Surrogate-model predictions

According to ML-r²SCAN+rVV10, the CrB (111)/Mn₂Au (110) interface has an interfacial work of separation of 3.3 J m⁻².
At the ML-r²SCAN+rVV10 level, the Ta₂GaC (0001)/ZrW₂ (100) interface shows an interfacial work of separation of 4.98 J m⁻².